Estimates for ideal, clean interfaces

Within ML-estimated r2SCAN+rVV10, Ca(001) on HfO2(001) (tetragonal zirconia structure) (remark: this method failed a lab check: a work of adhesion's change between two substrates) is found to have a work of separation of 1.5 J/m².